Estimated by a model fitted to DFT

| compound | space group | case | theory | remark | (0/2−) defect level below the bottom of the conduction band [eV] |
|---|---|---|---|---|---|
| hafnium oxide | Pca21, #29 | P substitutional on Hf paired with a Lu substitutional on Hf | estimated HSE | shallow levels aren't counted | 1.7 |